silver lead rhodium oxide AgPbRhO₄ in #74, (110) surface, from the bulk band edges; ML-DFT-r2SCAN; ionisation energy: 5.17 eV